| Compound | Method | Remark | Young modulus [GPa] |
|---|---|---|---|
| amorphous As36Ga18Se46 | ML-r²SCAN+rVV10 | a learned potential made the glass | 25 |
| amorphous Ge63H37 at 2.019 g/cm³ | ML-r²SCAN+rVV10 | a learned potential made the glass | 70 |
| amorphous (Al<sub>2</sub>O<sub>3</sub>)<sub>0.77</sub>(TeO<sub>2</sub>)<sub>0.23</sub> | ML-r²SCAN+rVV10 | a learned potential made the glass | 140 |
| amorphous (MgO)<sub>0.82</sub>(TiO<sub>2</sub>)<sub>0.18</sub> | ML-r²SCAN+rVV10 | a learned potential made the glass | 123 |
| amorphous (SnO<sub>2</sub>)<sub>0.7</sub>(GeO<sub>2</sub>)<sub>0.21</sub>(TeO<sub>2</sub>)<sub>0.09</sub> | ML-r²SCAN+rVV10 | a learned potential made the glass | 103 |
| amorphous Ti<sub>45</sub>S<sub>55</sub> | ML-r²SCAN+rVV10 | a learned potential made the glass | 97 |
| amorphous Mg41La30Sn29 oxide | ML-r²SCAN+rVV10 | a learned potential made the glass | 107 |
| amorphous C<sub>94</sub>H<sub>6</sub> (at.%, density 2.555 g/cm³) | ML-r²SCAN+rVV10 | a learned potential made the glass | 399 |
| amorphous (SiO<sub>2</sub>)<sub>0.75</sub>(SrO)<sub>0.14</sub>(TiO<sub>2</sub>)<sub>0.11</sub> | ML-r²SCAN+rVV10 | a learned potential made the glass | 63 |
| amorphous Ga<sub>29</sub>Ge<sub>2</sub>As<sub>31</sub>Se<sub>38</sub> | ML-r²SCAN+rVV10 | a learned potential made the glass | 38 |
| amorphous (TiO<sub>2</sub>)<sub>0.547</sub>(HfO<sub>2</sub>)<sub>0.4</sub>(Al<sub>2</sub>O<sub>3</sub>)<sub>0.053</sub> | ML-r²SCAN+rVV10 | a learned potential made the glass | 136 |
| amorphous Si24Ge32Se44 | ML-r²SCAN+rVV10 | a learned potential made the glass | 36 |
| amorphous (SiO<sub>2</sub>)<sub>0.761</sub>(Na<sub>2</sub>O)<sub>0.136</sub>(TiO<sub>2</sub>)<sub>0.102</sub> | ML-r²SCAN+rVV10 | a learned potential made the glass | 56 |
| amorphous Co<sub>93</sub>P<sub>7</sub> | ML-r2SCAN | a learned potential made the glass; the modulus is about 15% above a fully relaxed glass's | 157 |
| amorphous (SiO<sub>2</sub>)<sub>0.441</sub>(SnO<sub>2</sub>)<sub>0.429</sub>(In<sub>2</sub>O<sub>3</sub>)<sub>0.13</sub> | ML-r²SCAN+rVV10 | a learned potential made the glass | 91 |
| amorphous (Al<sub>2</sub>O<sub>3</sub>)<sub>0.434</sub>(La<sub>2</sub>O<sub>3</sub>)<sub>0.205</sub>(SiO<sub>2</sub>)<sub>0.361</sub> | ML-r²SCAN+rVV10 | a learned potential made the glass | 97 |
| amorphous Lu83Al11Si6 oxynitride with 9% N | ML-r²SCAN+rVV10 | a learned potential made the glass | 121 |
| amorphous Ni84Y16 | ML-r2SCAN | a learned potential made the glass; the modulus is about 15% above a fully relaxed glass's | 101 |
| amorphous Ge<sub>5</sub>Si<sub>13</sub>Te<sub>47</sub>S<sub>35</sub> | ML-r²SCAN+rVV10 | a learned potential made the glass | 16 |
| amorphous (ZrO<sub>2</sub>)<sub>0.47</sub>(TiO<sub>2</sub>)<sub>0.34</sub>(BaO)<sub>0.19</sub> | ML-r²SCAN+rVV10 | a learned potential made the glass | 98 |
| amorphous In<sub>16</sub>Ge<sub>52</sub>Te<sub>32</sub> | ML-r²SCAN+rVV10 | a learned potential made the glass | 45 |
| amorphous Ge67Te21Se12 | ML-r²SCAN+rVV10 | a learned potential made the glass | 46 |
| amorphous (ZrO<sub>2</sub>)<sub>0.734</sub>(Al<sub>2</sub>O<sub>3</sub>)<sub>0.183</sub>(HfO<sub>2</sub>)<sub>0.083</sub> | ML-r²SCAN+rVV10 | a learned potential made the glass | 145 |
| amorphous (ZnO)<sub>0.718</sub>(Al<sub>2</sub>O<sub>3</sub>)<sub>0.192</sub>(Ga<sub>2</sub>O<sub>3</sub>)<sub>0.09</sub> | ML-r²SCAN+rVV10 | a learned potential made the glass | 102 |
| amorphous As47In5Se48 | ML-r²SCAN+rVV10 | a learned potential made the glass | 19 |
| Al₀.₇₄Y₀.₂₂Sc₀.₀₄O₁.₀₅N₀.₃ glass | ML-r²SCAN+rVV10 | a learned potential made the glass | 146 |
| amorphous Si<sub>21</sub>B<sub>67</sub>C<sub>8</sub>N<sub>4</sub> (at.%, density 2.247 g/cm³) | ML-r²SCAN+rVV10 | a learned potential made the glass | 205 |
| amorphous (In<sub>2</sub>O<sub>3</sub>)<sub>0.667</sub>(SiO<sub>2</sub>)<sub>0.2</sub>(ZnO)<sub>0.133</sub> | ML-r²SCAN+rVV10 | a learned potential made the glass | 102 |
| amorphous N63Y25Zr12 oxide | ML-r²SCAN+rVV10 | a learned potential made the glass | 57 |
| amorphous Si<sub>0.67</sub>B<sub>0.23</sub>Al<sub>0.1</sub>O<sub>1.675</sub>N<sub>0.107</sub> | ML-r²SCAN+rVV10 | a learned potential made the glass | 64 |
| amorphous Co<sub>91</sub>Zr<sub>6</sub>Hf<sub>3</sub> | ML-r2SCAN | a learned potential made the glass; the modulus is about 15% above a fully relaxed glass's | 153 |
| amorphous Fe65Si23B12 | ML-r2SCAN | a learned potential made the glass; the modulus is about 15% above a fully relaxed glass's | 173 |